Estimated by a model fitted to DFT

| Compound | Functional | Remark | Work of separation [J/m²] |
|---|---|---|---|
| monoclinic Ga2Se3 (010) covered by tetragonal Zr5Te4 (100) | ML-estimated r²SCAN+rVV10 | this method failed a lab check: work of separation | 1.14 |
| InSe (0001) [P6_3/mmc] covered by tetragonal ZrO2 (101) | ML-estimated r²SCAN+rVV10 | - | 0.32 |
| P-1 In4Sn3O12(001) on P-3m1 BaMg2Sb2(0001) | ML-estimated r²SCAN+rVV10 | - | 2 |
| tetragonal CrO2 (101) covered by orthorhombic Cu3Ge (100) | ML-estimated r²SCAN+rVV10 | - | 1.62 |
| rhombohedral CdCl2 (0001) covered by tetragonal TiSb2 (101) | ML-estimated r²SCAN+rVV10 | this method failed a lab check: work of separation | 0.27 |
| I4/mmm TiGa3(001) on I4/mcm Co2B(211) | ML-estimated r²SCAN+rVV10 | - | 3.85 |
| tetragonal VNi3 (001) covered by cubic SrHg (100) | ML-estimated r²SCAN+rVV10 | - | 2.42 |
| Pnma Ni2Si(001) on P3221 SiO2(10-10) | ML-estimated r²SCAN+rVV10 | this method failed a lab check: work of separation | 2.6 |
| cubic K2Pt (111) covered by hexagonal GaS (0001) | ML-estimated r²SCAN+rVV10 | - | 0.29 |
| Ca (111) coating on Ti2N (110) | ML-estimated r²SCAN+rVV10 | this method has passed no lab check, and failed one on pairs that react | 1.87 |
| P42/nmc HfO2(001) on Cmcm CsCuO(100) | ML-estimated r²SCAN+rVV10 | - | 1.05 |
| antifluorite Na2Te (111) covered by stannite Cu2CdGeTe4 (001) | ML-estimated r²SCAN+rVV10 | - | 0.42 |
| Pt(111) on Sb2O3(100) (valentinite structure) | ML-estimated r²SCAN+rVV10 | this method failed a lab check: a work of adhesion's change between two substrates | 0.9 |
| hexagonal Tc (0001) covered by cubic TiC (100) | ML-estimated r²SCAN+rVV10 | - | 3.86 |
| cubic MgSe2 (100) covered by tetragonal HgCdTe2 (001) [zincblende (100)] | ML-estimated r²SCAN+rVV10 | - | 0.47 |
| tetragonal La2O2Te (101) covered by bcc V (110) | ML-estimated r²SCAN+rVV10 | this method failed a lab check: work of separation | 1.3 |